A fitted model's guesses for known or invented materials (not simulated directly):

strontium tin selenide Sr₄SnSe₅ [#79], temp. 300 K | ML-r2SCAN+rVV10 | lattice heat conductivity: 2.95 W/(m·K)
SnSiS₃ [#14] | ML-r2SCAN+rVV10 shifted to the HSE06 gap | estimated blueshift of the absorption onset from the bandgap: 0.276 eV
In₄GaAgAs₂O₁₃ [#15], temp. 300 K | ML-r²SCAN | heat-carrier mean free path (median): 27.2 nm
zinc magnesium sulfide ZnMg₂S₃ [#43] | ML-r²SCAN | electron polaron mass: 0.291 m₀
cubic Ba₂CaWO₆ | ML-r2SCAN shifted to the HSE06 gap | direct absorption edge (α = 10 μm⁻¹): 4.88 eV
BaW₂SO₉ [#4], Va(S) defect, at the defect's most favorable μ limit | ML-r2SCAN with HSE06 band edges (remark: further charges may be stable) | defect formation energy of the -1 charge state for EF at the valence band edge: 6.69 eV
Hf₄TiMn₃Fe₄Ir₁₂ [#164] | ML-r²SCAN | degree of transport spin polarisation: 22 %
CsPr(SO₄)₂ [#52], temp. 300 K | ML-r²SCAN | % of heat-carrying phonon scattering from 4ph processes: 16.6
Lu₂Co₃Ga₉ intermetallic [#63] | ML-r²SCAN | Poisson's ratio: 0.242
Ca₃Ag₂Sn₄ intermetallic [#12] | ML-r²SCAN | spectral width of the hyperbolic regime: 0.000 eV
RbClO₃ [#160] | ML-r²SCAN | reflectance in the transparent region below the gap: 0.0468
Al₂OAg [#38] | ML-r²SCAN | interband imaginary permittivity ε″ at 0.75 eV: 12.0
NbNiSe [P4/nmm] | ML-r²SCAN | elastic modulus (E): 80 GPa
calcium hydride CaH₂ [#62] | ML-r²SCAN | crystallographic density Dx: 1.97 g/cm^3
film of zirconium tritelluride (001) (P2₁/m) on lithium hydride (100) (Fm-3m), lattice match 2 | ML-r2SCAN+rVV10 with HSE06 band edges (remark: this method failed a lab check) | p-SBH: 0.49 eV
BiSb3Te6 [Cm] | ML-r2SCAN+rVV10 and r2SCAN | max. longitudinal piezo coefficient e: 0.30 C/m²
magnesium indium titanium nitride MgIn₂TiN₄ [#121] | ML-r²SCAN | vibrational free energy F_vib at T = 600 K: -36 meV per atom
gallium phosphide (110) with a Hf₃Rh₅ overlayer | ML-r2SCAN with HSE06 band edges (remark: this method failed a lab check) | p-SBH: 1.05 eV
chromium silicide CrSi₅ [#187] | ML-r²SCAN | maximum local magnetic moment: 1.31 μ_B
NiIn₂GeO₆ [#7] | ML-HSE06 | reflectance in the transparent region below the gap: 0.119
Ra₄Ga₄SeS₉ [#15] | ML-r2SCAN+rVV10 shifted to the HSE06 gap | n(589 nm): 2.29
HfMg2Al16Co11 [Imm2] | ML-r²SCAN | spontaneous magnetization: 0.040 T
NbCu₆As₂N₉ [#126] | ML-r²SCAN | birefringence: 0.039
ScMoCu intermetallic [#157] | ML-r²SCAN | 13 component of the elastic stiffness tensor in Voigt notation: 87 GPa